Estimated by a model fitted to DFT

wurtzite AlN, sulfur–phosphorus defect pair (SN–PAl) by ML-estimated HSE -> binding energy ((P_Al-S_N)[1+] formed from P_Al[0] + S_N[1+], positive if bound) 1.06 eV
alpha-quartz SiO2 (P3221), Br on O's site next to Ga on O's site by ML-predicted HSE -> binding energy ((Br_O-Ga_O)[3+] formed from Br_O[1+] + Ga_O[2+], positive if bound) -0.42 eV
alpha-Al2O3, hydrogen–copper defect pair (H_i–Cu_i) by estimated HSE -> binding energy ((Cu_i-H_i)[2+] formed from Cu_i[1+] + H_i[1+], positive if bound) 0.04 eV
ferroelectric orthorhombic HfO2, zirconium–lithium defect pair (ZrHf–LiHf) by estimated HSE (remark: shallow levels aren't counted) -> transition level ε(1-/3-) measured down from the CBM 4.42 eV
sphalerite ZnTe, chromium–carbon defect pair (Cr_i–C_i) by surrogate HSE (remark: shallow levels aren't counted) -> transition level ε(1+/0) measured down from the CBM 1.49 eV
monoclinic ZrO2 (P21/c), vacancy–copper defect pair (VZr–CuZr) by surrogate HSE (remark: shallow levels aren't counted) -> transition level ε(3-/5-) measured from the VBM 2.34 eV
zinc-blende InP (F-43m), Li on In's site next to interstitial N by ML-HSE (remark: shallow levels aren't counted) -> transition level ε(0/1-) measured down from the CBM 1.04 eV
zircon-type HfSiO4 (I41/amd), interstitial tungsten diffusion, charge state 0 by ML-r²SCAN -> migration barrier 1.02 eV
zinc-blende CdTe (F-43m), interstitial cobalt diffusion, charge state 0 by estimated r²SCAN -> migration barrier 0.33 eV
C (Fd-3m), indium–germanium defect pair (InC–GeC) by ML-predicted HSE -> binding energy ((Ge_C-In_C)[0] formed from Ge_C[0] + In_C[0], positive if bound) -1.05 eV
bixbyite In2O3 (Ia-3), Li on In's site next to Y on In's site by ML-HSE (remark: shallow levels aren't counted) -> transition level ε(1+/0) measured from the VBM 0.67 eV
ordered Hf0.5Zr0.5O2 (Pc), nitrogen–manganese defect pair (NO–MnHf), ordered mixed crystal by estimated HSE -> binding energy ((Mn_Hf-N_O)[0] formed from Mn_Hf[0] + N_O[0], positive if bound) 1.03 eV
Cu2O (Pn-3m), Ru migration by the interstitial mechanism, cuprite, charge +2 by ML-estimated r²SCAN -> migration barrier 1.2 eV
4H-SiC, scandium–silver defect pair (ScSi–AgC) by estimated HSE -> binding energy (neutral defects, positive if bound) 1.91 eV
zinc-blende GaAs, nitrogen–molybdenum defect pair (N_i–Mo_Ga) by ML-HSE -> binding energy (EF at the CBM, positive if bound) 0.48 eV
zinc-blende GaSb (F-43m), gallium–silver defect pair (GaSb–AgGa) by surrogate HSE (remark: shallow levels aren't counted) -> transition level ε(0/1-) measured down from the CBM 0.57 eV